Approximate values from a learned model (not first-principles results):

ML-r²SCAN+rVV10 run on CdInAsS (R3m) (remark: without LO-TO splitting) finished: highest optical phonon frequency at Γ = 280 cm⁻¹
ML-r²SCAN run on NaSrAs (Pnma) (remark: without LO-TO splitting) finished: highest optical phonon frequency at Γ = 193 cm⁻¹
ML-PBE0 run on AcTiTaO6 (Pna21) (remark: without LO-TO splitting) finished: highest optical phonon frequency at Γ = 879 cm⁻¹
ML-r²SCAN run on strontium nitride hydride (R-3m) (remark: without LO-TO splitting) finished: highest optical phonon frequency at Γ = 708 cm⁻¹
ML-r²SCAN run on Sr2ZnTe3 (Pnma) (remark: without LO-TO splitting) finished: highest optical phonon frequency at Γ = 185 cm⁻¹
ML-r²SCAN run on TiGeO4 (P2/c) (remark: without LO-TO splitting) finished: highest optical phonon frequency at Γ = 812 cm⁻¹
ML-r²SCAN+U run on Sr2CoTaO6 (C2/m) (remark: without LO-TO splitting) finished: highest optical phonon frequency at Γ = 874 cm⁻¹
ML-r²SCAN run on Cs2NaErF6 double perovskite (remark: without LO-TO splitting) finished: highest optical phonon frequency at Γ = 461 cm⁻¹
ML-r²SCAN+rVV10 run on PbSb4S7 (P-3m1) (remark: without LO-TO splitting) finished: highest optical phonon frequency at Γ = 291 cm⁻¹
ML-r²SCAN run on Au3In (Pm-3m) (remark: without LO-TO splitting) finished: highest optical phonon frequency at Γ = 131 cm⁻¹
ML-HSEsol run on Cu2Si3Te3 (R-3) (remark: without LO-TO splitting) finished: highest optical phonon frequency at Γ = 442 cm⁻¹
ML-PBE0 run on Cs2Fr3KTa2O8 (R3) (remark: without LO-TO splitting) finished: highest optical phonon frequency at Γ = 854 cm⁻¹